Estimated by a model fitted to DFT

Q: What does estimated HSE06 give for interstitial F next to interstitial N in monoclinic HfO2?
A: The complex binding energy, F_i(-1) + N_i(+1) → F_i–N_i(0) is 1.02 eV.

Q: What does ML-predicted HSE06 give for substitutional Ta on the C site paired with a single Se atom replacing C at nearest-neighbour distance in 3C-SiC (remark: shallow levels aren't counted)?
A: The position of the +3/+2 level above the VBM is 1.98 eV.